formula & functional & remark & mass density (ρ) [g/cm³] \\
\hline
a-W–Ge–O (19.6 at.% W, 7.2 at.% Ge and 73.2 at.% O) & ML-r2SCAN+rVV10 & a learned potential made the glass & 5.0 \\
amorphous Ga44Zn24Mg22As10 oxide & ML-r2SCAN+rVV10 & a learned potential made the glass & 4.8 \\
amorphous N57Bi43 oxide & ML-r2SCAN+rVV10 & a learned potential made the glass & 6.1 \\
amorphous CoFeB alloy (atomic ratio Co:Fe:B = 78:11:11) & ML-r²SCAN & a learned potential made the glass & 8.5 \\